Machine-learning estimates, not calculations

crystal	method	remark	W_sep [J/m2]
cubic YZn(111)/cubic C(111) interface	ML-predicted r2SCAN+rVV10	this method failed a lab check: work of separation	4.1
P63/mmc Ti2AlN(0001) on Cmcm Zr3AlN(001)	ML-predicted r2SCAN+rVV10	-	3.74
P63/mcm Zr5Si3(10-10) on Pm-3m PbTiO3(110)	ML-predicted r2SCAN+rVV10	this method failed a lab check: work of separation	3.2
I4/mcm TiSb2(110) on Cmcm ZrSi(001)	ML-predicted r2SCAN+rVV10	-	2.11
hexagonal LaCu₂(0001)/hexagonal Co(101̄1) interface	ML-predicted r2SCAN+rVV10	-	3.12
trigonal NiTe₂(0001)/cubic ZnSe(111)A interface	ML-predicted r2SCAN+rVV10	this method failed a lab check: work of separation	0.47
P4/mmm TaRu(110) on Fm-3m Pd(100)	ML-predicted r2SCAN+rVV10	-	5.64
tetragonal ZrS(001)/tetragonal Ba₂SnO₄(001) interface	ML-predicted r2SCAN+rVV10	this method failed a lab check: work of separation	0.41